Surrogate-model predictions

tetragonal germanium(IV) oxide, silicon-sodium pair (Si_{Ge}–Na_{Ge}) by surrogate HSE => binding energy (positive if they attract) (Na_Ge(-3) + Si_Ge(0) → Na_Ge–Si_Ge(-3)) 0.17 eV
cubic Y2O3 (space group Ia-3), Cu on Y's site next to a vacancy of O by ML-HSE => binding energy (positive if they attract) (Cu_Y(-2) + v_O(0) → Cu_Y–v_O(-2)) 0.93 eV
c-diindium trioxide, zirconium-lanthanum pair (Zr_{In}–La_{In}) by ML-predicted HSE => binding energy (positive if they attract) (La_In(+1) + Zr_In(+1) → La_In–Zr_In(+2)) -0.11 eV
m-hafnium(IV) oxide, phosphorus-beryllium pair (P_{Hf}–Be_{Hf}) by estimated HSE => binding energy (positive if they attract) (Be_Hf(-2) + P_Hf(+1) → Be_Hf–P_Hf(-1)) 1.15 eV